## Rb2HgTiTe4 in I-42m
ML-r2SCAN+rVV10 results
direction-averaged phonon thermal conductivity of the isotopically pure crystal at 300 K from the Boltzmann transport equation with r2SCAN: 0.5 W m-1 K-1